Rough figures, taken from calculations and perturbed at random

## Al2O3 in C2/m, migration of interstitial silver, θ-phase, charge +1
approximate r2SCAN results
remark: The lowest form's or the saddle's largest moves, in the smaller cell and then in HSE06, add up to over 0.8 Å, so HSE06's value is less sure
migration energy (along [0 1 0]): 0.17 eV

## Hf0.5Zr0.5O2 in hafnia's polar orthorhombic form, with Hf and Zr in alternate (001) planes, substitutional Ta on the Hf sublattice beside substitutional Ga on the Hf sublattice
approximate HSE06 results
remark: the host may rearrange around Ga_Hf–Ta_Hf(+2); the host may rearrange around Ga_Hf(+1)
equilibrium binding energy at the host's own trapped hole's level: 0.09 eV

## monoclinic ZrO2, Cl on O's site next to N on O's site
approximate HSE06 results
neutral binding energy: 3.46 eV

## polar orthorhombic HfO2, nearest-neighbour configuration of a single Al atom replacing Hf and N occupying one O site
approximate HSE06 results
remark: Al_Hf–N_O(+4) has rearranged away from the named sites; the host may rearrange around N_O(+5); N_O(+5) may not be converged
complex binding energy, Al_Hf(-1) + N_O(+5) → Al_Hf–N_O(+4): 2.78 eV

## 3C-SiC, nearest-neighbour configuration of substitutional C on the Si site and C at a site normally held by Si
approximate HSE06 results
binding energy (positive if they attract) (between neutral defects): -0.05 eV

## wurtzite GaN, Li interstitial beside C in place of one N atom
approximate HSE06 results
binding energy (positive if they attract) (Fermi level at mid-gap): 0.38 eV